Surrogate-model predictions

Calculations on Zr₃AlN(001) on top of InN(112̄0) with surrogate r2SCAN+rVV10 (remark: this method failed a lab check: work of separation) yield a work of separation of 3.22 J/m². With surrogate r2SCAN+rVV10, we obtain for Al₅C₃N(0001) on top of AcCl₃(101̄0) a work of separation of 0.22 J/m². With surrogate r2SCAN+rVV10, we obtain for Pm-3m YbHg(110) on R-3m Ba2PCl(01-12) (remark: this method failed a lab check: work of separation) a work of separation of 0.9 J/m². With surrogate r2SCAN+rVV10, we obtain for Nb₂₁S₈(100) on top of Ta(100) a work of separation of 4.39 J/m². With surrogate r2SCAN+rVV10, we obtain for Pnma Nb2C(100) on Pm-3m FeRh(100) a work of separation of 4.15 J/m². Calculations on HfIr₃(100) on top of LiOH(001) with surrogate r2SCAN+rVV10 (remark: this method failed a lab check: work of separation) yield a work of separation of 0.83 J/m². With surrogate r2SCAN+rVV10, we obtain for Pmn21 TaIrTe4(001) on I-4 ZnGa2Te4(100) (remark: this method failed a lab check: work of separation) a work of separation of 0.22 J/m². Calculations on LaSn₃(111) on top of Pd₂Si(0001) with surrogate r2SCAN+rVV10 yield a work of separation of 2.41 J/m².